Task: estimate the ML-r²SCAN result for the (103) surface of HfTiUC3 (Imm2).
Answer: specific surface energy 1.71 J/m^2

Q: What does ML-r²SCAN give for the tetragonal LaSc₅Ag₄(101) surface (P4/mmm)?
A: The specific surface energy is 1.23 J/m^2.

Task: estimate the ML-r²SCAN result for the trigonal MgC₄O₉(101̄0) surface (P321).
Answer: specific surface energy 0.41 J/m^2

Task: estimate the ML-r²SCAN result for the rhombohedral Mg₁₁Cu₁₇P₂O₂₅(101̄4) surface (R3̄m).
Answer: specific surface energy 1.12 J/m^2

Q: What does ML-r²SCAN give for the tetragonal Sc₆Ni₅Rh(102) surface (P4/mmm)?
A: The specific surface energy is 1.58 J/m^2.

Task: estimate the ML-r²SCAN result for the orthorhombic Mn₄ReRhS₈(001) surface (Imma).
Answer: specific surface energy 0.62 J/m^2

Q: What does ML-r²SCAN give for the orthorhombic Ta₂Ru₅Si(101) surface (Pbam)?
A: The specific surface energy is 2.90 J/m^2.

Task: estimate the ML-r²SCAN result for the orthorhombic Sc₂InSb₃Pd₁₀(010) surface (Fdd2).
Answer: specific surface energy 1.00 J/m^2

Task: estimate the ML-r²SCAN result for the hexagonal Li₅Ni₃N₃(101̄0) surface (P6̄2m).
Answer: specific surface energy 0.67 J/m^2

Q: What does ML-r²SCAN give for the (100) surface of Al3Te8 (P-1)?
A: The specific surface energy is 0.09 J/m^2.

Q: What does ML-r²SCAN give for the tetragonal Zn₅SCl₄(001) surface (I4₁/a)?
A: The specific surface energy is 0.13 J/m^2.

Q: What does ML-r²SCAN give for the tetragonal CrRe₂Te₄Pd(111) surface (P4/mmm)?
A: The specific surface energy is 0.40 J/m^2.

Q: What does ML-r²SCAN give for the cubic ClBaTaTcO₆(110) surface (F4̄3m)?
A: The specific surface energy is 0.77 J/m^2.

Task: estimate the ML-r2SCAN+rVV10 result for the (010) surface of Cd2ZnSe3 (Cmc21).
Answer: specific surface energy 0.46 J/m^2

Task: estimate the ML-r²SCAN result for the tetragonal Sc₃Cu₂Fe₈Zn₂(110) surface (I4̄).
Answer: specific surface energy 1.89 J/m^2

Q: What does ML-r²SCAN give for the orthorhombic Zn₂TcAl(221) surface (Cmcm)?
A: The specific surface energy is 1.58 J/m^2.